Estimates for ideal, clean interfaces

[estimated r2SCAN+rVV10] film of hexagonal MgB₂(0001) on orthorhombic Ru₄Si₃(001): interface separation energy = 4.38 J/m^2
[estimated r2SCAN+rVV10] Im-3m Fe(110) on P6/mmm SrPd5(10-10): interface separation energy = 3.7 J/m^2
[estimated r2SCAN+rVV10] Fm-3m Co(111) on F-43m CdS(111)A (remark: this method failed a lab check: work of separation): interface separation energy = 1.68 J/m^2
[estimated r2SCAN+rVV10] film of trigonal SrSb₂O₆(10-12) on orthorhombic MgGeN₂(010): interface separation energy = 2.02 J/m^2
[estimated r2SCAN+rVV10] film of hexagonal VP(10-10) on cubic NiMnSb(100): interface separation energy = 2.68 J/m^2
[estimated r2SCAN+rVV10] film of monoclinic LaNbO₄(110) on A-type Nd₂O₃(0001): interface separation energy = 1.2 J/m^2
[estimated r2SCAN+rVV10] film of cubic LaSb(100) on hexagonal Re(0001): interface separation energy = 2.39 J/m^2
[estimated r2SCAN+rVV10] film of fcc Pt(111) on orthorhombic CaZrO₃(100) (remark: this method failed a lab check: work of separation): interface separation energy = 1.69 J/m^2
[estimated r2SCAN+rVV10] Pnma NdScO3(001) on R-3m Ba3As2O8(01-12): interface separation energy = 1.38 J/m^2
[estimated r2SCAN+rVV10] Pnnm CuSe2(101) on Fm-3m TaC(100): interface separation energy = 1.23 J/m^2
[estimated r2SCAN+rVV10] film of cubic CoSi(110) on CsCl-type HoHg(110): interface separation energy = 2.71 J/m^2
[estimated r2SCAN+rVV10] La(111) bonded to NaCl(110) (remark: this method failed a lab check: a work of adhesion's change between two substrates): work of interfacial separation per unit area = 0.71 J/m^2